Machine-learning estimates, not calculations

When tetragonal La2BiO2(103) deposited on W(110) (Im-3m) is calculated with estimated r²SCAN+rVV10, the work of separation is 2 J m⁻².

We ran estimated r²SCAN+rVV10 on tetragonal Y2BiO2(101) deposited on hexagonal Tm(0001) and found that its work of separation is 2.3 J m⁻².

When cubic Al(100) deposited on cubic V3Sn(100) is calculated with estimated r²SCAN+rVV10, the work of separation is 3 J m⁻².

When P4/mmm CoPt(001) on R-3m KLaTe2(10-14) is calculated with estimated r²SCAN+rVV10 (remark: this method failed a lab check: work of separation), the work of separation is 1.8 J m⁻².